{"formula": "cubic Pd2MnBa6", "sg": "Pm-3m, cubic", "xc": "ML-DFT (r2SCAN)", "mean linear thermal expansion at 300 K [ppm/K]": 18}
{"formula": "RaSrC2O6", "sg": "C2/c", "xc": "ML-r²SCAN+rVV10, quasi-harmonic to first order", "mean linear thermal expansion at 300 K by r2SCAN [10⁻⁶/K]": 14}
{"formula": "SrPrCr3O7", "sg": "P212121", "xc": "ML-r²SCAN, quasi-harmonic to first order", "mean linear thermal expansion at 300 K by r2SCAN [10⁻⁶/K]": 8}
{"formula": "tetragonal SnCdAg2S4", "sg": "I-42m, tetragonal", "xc": "ML-DFT (r2SCAN)", "mean linear thermal expansion at 300 K [ppm/K]": 5}
{"formula": "triclinic MoBi4Be2Cl2O10", "sg": "P-1, triclinic", "xc": "ML-r²SCAN, quasi-harmonic to first order", "mean linear thermal expansion at 300 K by r2SCAN [10⁻⁶/K]": 13}
{"formula": "rhombohedral Sc3Gd13O24", "sg": "R-3, rhombohedral", "xc": "ML-r²SCAN, quasi-harmonic to first order", "mean linear thermal expansion at 300 K by r2SCAN [10⁻⁶/K]": 7}
{"formula": "cubic SrIn3N4", "sg": "Pm-3m, cubic", "xc": "ML-DFT (r2SCAN)", "mean linear thermal expansion at 300 K [ppm/K]": 13}
{"formula": "RuAl3", "sg": "Pnma", "xc": "ML-r²SCAN, quasi-harmonic to first order", "mean linear thermal expansion at 300 K by r2SCAN [10⁻⁶/K]": 8}
{"formula": "tetragonal Ni2MnGe3", "sg": "P4mm, tetragonal", "xc": "ML-r²SCAN, quasi-harmonic to first order", "mean linear thermal expansion at 300 K by r2SCAN [10⁻⁶/K]": 16}
{"formula": "Ga4Sb3N", "sg": "P-43m", "xc": "ML-r²SCAN+rVV10", "mean linear thermal expansion at 300 K [ppm/K]": 7}
{"formula": "tetragonal Y2O2IBr", "sg": "P4mm, tetragonal", "xc": "ML-r²SCAN, quasi-harmonic to first order", "mean linear thermal expansion at 300 K by r2SCAN [10⁻⁶/K]": 16}
{"formula": "Pt2SnO6", "sg": "Pm", "xc": "ML-r²SCAN, quasi-harmonic to first order", "mean linear thermal expansion at 300 K by r2SCAN [10⁻⁶/K]": 6}
{"formula": "tetragonal HfMgN2", "sg": "I41/amd, tetragonal", "xc": "ML-r²SCAN, quasi-harmonic to first order", "mean linear thermal expansion at 300 K by r2SCAN [10⁻⁶/K]": 8}
{"formula": "trigonal GaCoTi", "sg": "P3m1, trigonal", "xc": "ML-r²SCAN, quasi-harmonic to first order", "mean linear thermal expansion at 300 K by r2SCAN [10⁻⁶/K]": 11}
{"formula": "Cs2TeBrClF4", "sg": "P21/c", "xc": "ML-r²SCAN, quasi-harmonic to first order", "mean linear thermal expansion at 300 K by r2SCAN [10⁻⁶/K]": 34}
{"formula": "SmGaO3", "sg": "Pnma", "xc": "ML-r²SCAN, quasi-harmonic to first order", "mean linear thermal expansion at 300 K by r2SCAN [10⁻⁶/K]": 8}
{"formula": "tetragonal Hf3Si2", "sg": "P4/mbm, tetragonal", "xc": "ML-DFT (r2SCAN)", "mean linear thermal expansion at 300 K [ppm/K]": 7}
{"formula": "orthorhombic CuZrTh2Sb2", "sg": "Immm, orthorhombic", "xc": "ML-r²SCAN, quasi-harmonic to first order", "mean linear thermal expansion at 300 K by r2SCAN [10⁻⁶/K]": 9}
{"formula": "rhombohedral Al10Sc3La2", "sg": "R-3c, rhombohedral", "xc": "ML-r²SCAN, quasi-harmonic to first order", "mean linear thermal expansion at 300 K by r2SCAN [10⁻⁶/K]": 12}
{"formula": "cubic Au3Ac3As4", "sg": "I-43d, cubic", "xc": "ML-r²SCAN, quasi-harmonic to first order", "mean linear thermal expansion at 300 K by r2SCAN [10⁻⁶/K]": 16}
{"formula": "cubic AlMoTi2", "sg": "Fm-3m, cubic", "xc": "ML-r²SCAN, quasi-harmonic to first order", "mean linear thermal expansion at 300 K by r2SCAN [10⁻⁶/K]": 7}
{"formula": "tetragonal PdCu4In", "sg": "P4/mmm, tetragonal", "xc": "ML-r²SCAN, quasi-harmonic to first order", "mean linear thermal expansion at 300 K by r2SCAN [10⁻⁶/K]": 17}
{"formula": "hexagonal GaSc7O12", "sg": "P-6, hexagonal", "xc": "ML-DFT (r2SCAN)", "mean linear thermal expansion at 300 K [ppm/K]": 8}
{"formula": "orthorhombic Ga16K24As3N21", "sg": "Pma2, orthorhombic", "xc": "ML-r²SCAN, quasi-harmonic to first order", "mean linear thermal expansion at 300 K by r2SCAN [10⁻⁶/K]": 15}